Machine-learning estimates, not calculations

orthorhombic ZrGe2(010)/trigonal Ni2In3(0001)
functional: surrogate r²SCAN+rVV10
separation work: 2.21 J/m2

P63/mmc Be(0001) on Cmcm CaSO4(001)
functional: surrogate r²SCAN+rVV10
remark: this method failed a lab check: work of separation
separation work: 0.38 J/m2

orthorhombic Ca2SnO4(111)/3R-CuCrO2(01-12)
functional: surrogate r²SCAN+rVV10
separation work: 1.4 J/m2

cubic YB6(111)/cubic NdB6(111)
functional: surrogate r²SCAN+rVV10
separation work: 2.96 J/m2

hexagonal Hf2S(0001)/face-centered cubic Au(110)
functional: surrogate r²SCAN+rVV10
separation work: 4.12 J/m2

Si-terminated Ti3SiC2(0001) (312 MAX structure) with a RuAl(110) overlayer
functional: surrogate r²SCAN+rVV10
remark: this method has passed no lab check, and failed one on pairs that react
ideal work of separation (W_sep): 4.51 J/m2

hexagonal AuSn(10-11)/face-centered cubic Pt(111)
functional: surrogate r²SCAN+rVV10
separation work: 2.94 J/m2

Fm-3m Pd(111) on P-3m1 Pr2O2Se(01-11)
functional: surrogate r²SCAN+rVV10
remark: this method failed a lab check: work of separation
separation work: 1.74 J/m2

cubic HfRu(110)/monoclinic Lu2WO6(001)
functional: surrogate r²SCAN+rVV10
remark: this method failed a lab check: work of separation
separation work: 2.5 J/m2

YTaO4(010) (M′-fergusonite structure) with a Na(110) overlayer
functional: surrogate r²SCAN+rVV10
remark: this method failed a lab check: a work of adhesion's change between two substrates
ideal work of separation (W_sep): 0.66 J/m2

4H-CdBr2(0001) [4H polytype]/monoclinic ZnSiO3(100)
functional: surrogate r²SCAN+rVV10
separation work: 0.33 J/m2

rhombohedral BaGeF6(10-10)/cubic C(100)
functional: surrogate r²SCAN+rVV10
separation work: 0.45 J/m2

GaN(11−20) (wurtzite structure) with a Rh(001) overlayer
functional: surrogate r²SCAN+rVV10
remark: this method failed its lab check
ideal work of separation (W_sep): 2.62 J/m2

P21/c MoO2(10-1) on P6222 NbSi2(0001)
functional: surrogate r²SCAN+rVV10
separation work: 2.13 J/m2

ε-Ni3N(0001)/cubic LaRu2(111)
functional: surrogate r²SCAN+rVV10
separation work: 3.43 J/m2

tetragonal CoPt(001)/cubic ScB12(111)
functional: surrogate r²SCAN+rVV10
separation work: 5.91 J/m2